Learned estimates of DFT results for materials that may not exist (not first-principles results).

1. La$_{3}$InO$_{6}$ (R-3, #148): ML-r2SCAN+U T$_{D}$ 342 K
2. PtGeSe (P2$_{1}$3, #198), at T = 300 K: ML-r2SCAN meta-GGA lattice thermal conductivity κ$_{L}$ 16.8 W/(m·K)